{"compound": "amorphous H24Si76 (1.895 g/cc)", "method": "ML-r2SCAN+rVV10", "remark": "a learned potential made the glass", "Young's modulus (Y) [GPa]": 67}
{"compound": "Co3Ni3Pt2", "space_group": "#229", "system": "Co–Pt exchange defect, charge: 0", "method": "ML-r2SCAN meta-GGA", "formation energy of a close antisite pair [eV]": 0.20}
{"compound": "amorphous Hf0.78Ti0.22O1.15N0.57", "method": "ML-r2SCAN+rVV10", "remark": "a learned potential made the glass", "Young's modulus (Y) [GPa]": 161}
{"compound": "Rb4Si3Ge", "space_group": "Cc", "method": "ML-r2SCAN meta-GGA", "formation enthalpy [eV/atom]": -0.16}
{"compound": "TaVO4", "space_group": "#88", "method": "ML-HSE06 hybrid DFT", "remark": "without LO-TO splitting", "ω_max(Γ) [cm-1]": 818}
{"compound": "In3Te4", "space_group": "#166", "system": "(0001) slab", "method": "ML-r2SCAN+rVV10", "surface energy γ [J m⁻²]": 0.16}
{"compound": "Sc12Co6In", "space_group": "#204", "system": "(211) slab", "method": "ML-r2SCAN meta-GGA", "work function φ [eV]": 3.36}
{"compound": "MnFeRhGa", "space_group": "F-43m", "system": "(210) surface", "method": "ML-r2SCAN meta-GGA", "surface energy γ [J m⁻²]": 1.92}
{"compound": "CaAlCrO4", "space_group": "Pnma", "system": "interstitial Cr", "method": "ML-DD-RSH-CAM", "remark": "further charges may be stable", "(-/0) defect level above the top of the valence band [eV]": 5.30}
{"compound": "amorphous Fe57Co26Nb7B10", "method": "ML-r2SCAN meta-GGA", "remark": "a learned potential made the glass", "E_form [eV/atom]": 0.07}
{"compound": "Sn2Te", "space_group": "#63", "method": "ML-HSE06 hybrid DFT", "predicted electronic band gap [eV]": 0.00}
{"compound": "Ca5Cu2O8", "space_group": "I4/mmm", "method": "ML-r2SCAN meta-GGA", "static dielectric constant": 14.4}
{"compound": "GaAsP (P fraction 0.375)/AlAsSb (Sb fraction 0.125) heterostructure, (001) orientation, at the in-plane lattice constant of GaP", "method": "ML-HSE06 + spin-orbit coupling", "remark": "this method failed a lab check", "CBM of AlAs0.875Sb0.125 relative to GaAs0.625P0.375 [eV]": -0.63}
{"compound": "Pd(111)/1L-ZrNCl", "method": "ML-r2SCAN+rVV10 with HSE06 band edges", "remark": "this method failed a lab check", "ΦBn [eV]": 0.27}
{"compound": "CrTeSe", "space_group": "#166", "system": "(01-12) slab", "method": "ML-r2SCAN meta-GGA", "hydrogen adsorption energy calculated with the r²SCAN functional [eV]": 0.03}
{"compound": "amorphous Ge4As23Te24Se49 (at.%)", "method": "ML-r2SCAN+D3", "remark": "a learned potential made the glass", "predicted bandgap without tail states [eV]": 1.36}